{"formula": "K4 O4 Ti1", "sg": "P-1", "xc": "ML-r2SCAN+SOC", "spin-splitting parameter α of the valence band [eV Å]": 0.000}
{"formula": "Fr3Rb3CdBr8", "sg": "R-3m", "xc": "ML-r2SCAN+SOC", "spin-splitting parameter α of the valence band [eV Å]": 0.000}
{"formula": "Fr6SnCl8", "sg": "R-3", "xc": "ML-r2SCAN+SOC", "spin-splitting parameter α of the valence band [eV Å]": 0.000}
{"formula": "Br6 Ni1 S2", "sg": "P-1", "xc": "ML-r2SCAN+SOC", "spin-splitting parameter α of the valence band [eV Å]": 0.000}
{"formula": "P1 Rb1 S2 Se1", "sg": "P-1", "xc": "ML-r2SCAN+SOC", "spin-splitting parameter α of the valence band [eV Å]": 0.000}
{"formula": "Au2 Cu1 O4", "sg": "I41/amd", "xc": "ML-r2SCAN+SOC", "spin-splitting parameter α of the valence band [eV Å]": 0.000}
{"formula": "K2NaPaS4", "sg": "P2/m", "xc": "ML-r2SCAN+SOC", "spin-splitting parameter α of the valence band [eV Å]": 0.000}
{"formula": "calcium phosphide", "sg": "P-3m1", "xc": "ML-r2SCAN+SOC", "spin-splitting parameter α of the valence band [eV Å]": 0.000}
{"formula": "Au1 F6 Nd1", "sg": "Ia-3", "xc": "ML-r2SCAN+SOC", "spin-splitting parameter α of the valence band [eV Å]": 0.000}
{"formula": "Rb2 S4 Sn1 Sr1", "sg": "I-42m", "xc": "ML-r2SCAN+SOC", "spin-splitting parameter α of the valence band [eV Å]": 0.070}
{"formula": "B2 rubidium hydride", "xc": "ML-r2SCAN+SOC", "spin-splitting parameter α of the valence band [eV Å]": 0.000}
{"formula": "Au2 F8 Li1 Na1", "sg": "Pnnm", "xc": "ML-r2SCAN+SOC", "spin-splitting parameter α of the valence band [eV Å]": 0.000}
{"formula": "O9 Sr3 Te2", "sg": "P63/mmc", "xc": "ML-r2SCAN+SOC", "spin-splitting parameter α of the valence band [eV Å]": 0.000}
{"formula": "Ca4GeTeI2", "sg": "P2/m", "xc": "ML-r2SCAN+SOC", "spin-splitting parameter α of the valence band [eV Å]": 0.000}
{"formula": "Ca2 P1 Sb1 Zn1", "sg": "P21/m", "xc": "ML-r2SCAN+SOC", "spin-splitting parameter α of the valence band [eV Å]": 0.000}
{"formula": "Al1 Rb3 Se3", "sg": "P21/c", "xc": "ML-r2SCAN+SOC", "spin-splitting parameter α of the valence band [eV Å]": 0.000}